Estimates, from a fitted model

Columns: ML-estimated band gap [eV]; ML-estimated bulk modulus K [gigapascals]
SrRb0.1Cs1.9GeO4: 4.8 49.1
B2 K2 O7 Y2 (P321): 5.8 74
Y0.08Ho0.92VO3: 1.6 181
Li2BaSiS4: 4.2 44.6
TlGeBr3: 2.8 13.8
Na2In2Ge0.5Si0.5S6: 3.2 25.5
Sr2Pr6In4W2O23: 3.5 146
Cs1 N1 O12 Si5: 4.7 55